Machine-learning estimates for real and hypothetical materials:

formula & symmetry & system & functional & result \\
\hline
Sr$_3$Te$_4$S$_{11}$ & P-1, triclinic & 300 K & ML-DFT (r2SCAN) & k$_L$ (no isotope scattering) 0.62 W m-1 K-1 \\
Mg4Zn2AsN3 & Cc & - & ML-DFT (r2SCAN) & formation enthalpy -0.61 eV per atom \\